Estimates, from a fitted model

Columns: ML-estimated volume per atom [Å³]; ML-estimated Debye temperature [K]; ML-estimated Young's modulus [GPa]
H4C5TeNClO3 | 12.80, 230, 18.3
PtMn6P6 | 13.18, 500, 225
SiS16In4 | 24.8, 210, 28.5
Cd6Sn2PH5SeO7 | 14.78, 240, 56
RbBaAsS4 | 28.8, 180, 24.7
Nd6CdSi2Se14 | 25.1, 230, 72
KAl0.15Fe0.85C6O3N3 | 18.25, 280, 26.5
Ba3CrO6 | 18.49, 250, 49.2